Machine-learning estimates, not calculations

{"compound": "HfO₂", "space_group": "#29", "system": "Sr-Ni pair (Sr(Hf)–Ni(Hf))", "method": "ML-predicted HSE06", "binding energy (positive if they attract) (Ni_Hf(0) + Sr_Hf(0) → Ni_Hf–Sr_Hf(0)) [eV]": 1.33}
{"compound": "4H-SiC", "space_group": "P63mc", "system": "Ga on Si's site next to Ti on C's site", "method": "ML-estimated HSE06", "remark": "shallow levels aren't counted", "transition level above valence band (+1/0) [eV]": 1.04}